ML estimates for known or invented materials (not simulated directly):

1. F-43m GaSb (110)/P4<sub>2</sub>/mnm TiO<sub>2</sub> (101) interface, fit 4: ML-r2SCAN+rVV10 with HSE06 band edges valence band offset (film relative to the substrate) 2.85 eV
2. P-42<sub>1</sub>m AgYTe<sub>2</sub> (100)/Pmn2<sub>1</sub> Cu<sub>2</sub>HgSiS<sub>4</sub> (010) interface: ML-r2SCAN+rVV10 with HSE06 band edges valence band offset (film relative to the substrate) 0.16 eV
3. P4<sub>2</sub>/mnm SnO<sub>2</sub> (101)/Fd-3m C (100) interface: ML-r2SCAN+rVV10 with HSE06 band edges valence band offset (film relative to the substrate) -1.79 eV
4. Pnma BiF<sub>3</sub> (100)/P2<sub>1</sub>/c Ba<sub>2</sub>TiO<sub>4</sub> (001) interface, fit 2: ML-r2SCAN+rVV10 with HSE06 band edges valence band offset (film relative to the substrate) -1.52 eV
5. BaSnF6(01-12)/PbF2(110) stack: ML-r2SCAN+rVV10 with HSE06 band edges valence band offset (film relative to the substrate) -3.28 eV
6. I4/mmm Ca<sub>4</sub>Sb<sub>2</sub>O (001)/I-42d CuGaSe<sub>2</sub> (110) interface: ML-r2SCAN+rVV10 with HSE06 band edges valence band offset (film relative to the substrate) 0.61 eV
7. Pm-3m PbTiO<sub>3</sub> (100)/Pm-3m CsPbCl<sub>3</sub> (110) interface: ML-r2SCAN+rVV10 with HSE06 band edges valence band offset (film relative to the substrate) -1.42 eV
8. Fd-3m Si (100)/R-3m CuAlO<sub>2</sub> (01-12) interface: ML-r2SCAN+rVV10 with HSE06 band edges valence band offset (film relative to the substrate) 1.58 eV